Compound	Symmetry	System	Functional	Result
Ba8NaSi4AgN10O2	P-1	-	ML-r²SCAN	formation energy -1.35 eV/atom
rhombohedral Cu1 O2 Y1(0001) surface	R-3m	-	ML-r²SCAN	surface energy 1.30 J/m2
orthorhombic Hg2 Mn1 Rb2 S4	Pbcn	temperature: 300	ML-r²SCAN+rVV10	mean lattice thermal conductivity with one isotope of each element at 300 K by the Boltzmann equation in r2SCAN 0.56 W/(m K)
Sr2ScAu15	P4/nbm	-	ML-PBEsol with spin–orbit coupling	resistivity at 300 K 24.0 μΩ cm